{"formula": "Ga56Sb17Se27 glass", "xc": "ML-DFT-HSE06", "remark": "a learned potential made the glass", "estimated gap without tail states [eV]": 1.74}
{"formula": "Si0.56La0.4Ti0.04O1.8 glass", "xc": "ML-DFT-r2SCAN", "remark": "a learned potential made the glass", "estimated gap with tail states [eV]": 4.00}
{"formula": "As8S38Sb14Te40 glass", "xc": "ML-DFT-HSE06", "remark": "a learned potential made the glass", "estimated gap without tail states [eV]": 1.48}
{"formula": "Si0.9Al0.1OxNy glass (N/(N+O) = 0.23)", "xc": "ML-DFT-HSE06", "remark": "a learned potential made the glass", "estimated gap with tail states [eV]": 5.00}
{"formula": "amorphous Si24Sb11S65", "xc": "ML-DFT-HSE06", "remark": "a learned potential made the glass", "estimated gap without tail states [eV]": 3.17}
{"formula": "amorphous Ti65Y20Ga15 oxide", "xc": "ML-DFT-r2SCAN", "remark": "a learned potential made the glass", "estimated gap with tail states [eV]": 3.05}
{"formula": "amorphous Si86Ta14 oxynitride with 26% N", "xc": "ML-DFT-r2SCAN", "remark": "a learned potential made the glass", "estimated gap with tail states [eV]": 2.52}
{"formula": "amorphous As36Si17Ge6Se41", "xc": "ML-DFT-HSE06", "remark": "a learned potential made the glass", "estimated gap without tail states [eV]": 2.17}
{"formula": "melt-quenched amorphous 98SiO₂·2Ta₂O₅", "xc": "ML-DFT-r2SCAN", "remark": "a learned potential made the glass", "estimated gap with tail states [eV]": 4.99}
{"formula": "Ti0.4Si0.38La0.22OxNy glass (N/(N+O) = 0.4)", "xc": "ML-DFT-HSE06", "remark": "a learned potential made the glass", "estimated gap with tail states [eV]": 3.23}
{"formula": "Ge14Se70Te16 glass", "xc": "ML-DFT-HSE06", "remark": "a learned potential made the glass", "estimated gap without tail states [eV]": 1.96}
{"formula": "Ge10Se35Si12Te43 glass", "xc": "ML-DFT-HSE06", "remark": "a learned potential made the glass", "estimated gap without tail states [eV]": 1.73}
{"formula": "As31S46Sb23 glass", "xc": "ML-r²SCAN+D3", "remark": "a learned potential made the glass", "estimated gap without tail states [eV]": 1.66}
{"formula": "melt-quenched amorphous 84.6SiO₂·9.9La₂O₃·5.5TiO₂", "xc": "ML-DFT-r2SCAN", "remark": "a learned potential made the glass", "estimated gap with tail states [eV]": 3.84}
{"formula": "Si0.71Sr0.29OxNy glass (N/(N+O) = 0.32)", "xc": "ML-DFT-HSE06", "remark": "a learned potential made the glass", "estimated gap with tail states [eV]": 4.27}
{"formula": "Si0.72Al0.21La0.07O1.86 glass", "xc": "ML-DFT-r2SCAN", "remark": "a learned potential made the glass", "estimated gap with tail states [eV]": 4.43}
{"formula": "Si0.67Mg0.33OxNy glass (N/(N+O) = 0.19)", "xc": "ML-DFT-r2SCAN", "remark": "a learned potential made the glass", "estimated gap with tail states [eV]": 3.59}
{"formula": "Al0.29Si0.27Sr0.23La0.21O1.52 glass", "xc": "ML-DFT-r2SCAN", "remark": "a learned potential made the glass", "estimated gap with tail states [eV]": 4.26}
{"formula": "amorphous Si31Ge12Sb8Te35Se14", "xc": "ML-DFT-HSE06", "remark": "a learned potential made the glass", "estimated gap without tail states [eV]": 1.67}
{"formula": "As6Ge11S59Se24 glass", "xc": "ML-r²SCAN+D3", "remark": "a learned potential made the glass", "estimated gap without tail states [eV]": 2.13}
{"formula": "amorphous Sb35Si11Se26Te28", "xc": "ML-r²SCAN+D3", "remark": "a learned potential made the glass", "estimated gap without tail states [eV]": 1.30}
{"formula": "As7Bi11Se72Si10 glass", "xc": "ML-r²SCAN+D3", "remark": "a learned potential made the glass", "estimated gap without tail states [eV]": 1.62}
{"formula": "Si0.63Y0.37OxNy glass (N/(N+O) = 0.23)", "xc": "ML-DFT-HSE06", "remark": "a learned potential made the glass", "estimated gap with tail states [eV]": 4.67}
{"formula": "Ta0.4Al0.33Sc0.27O1.9 glass", "xc": "ML-DFT-HSE06", "remark": "a learned potential made the glass", "estimated gap with tail states [eV]": 4.99}